Estimated by a model fitted to DFT

{"formula": "3C-silicon carbide", "case": "diffusion of silicon-site tungsten via silicon vacancies, singly negative", "xc": "ML-estimated DFT (r2SCAN)", "migration barrier [eV]": 4.06}
{"formula": "garnet Y3Al5O12", "case": "migration of the selenium interstitial, net charge 0", "xc": "estimated DFT (r2SCAN)", "migration barrier [eV]": 0.58}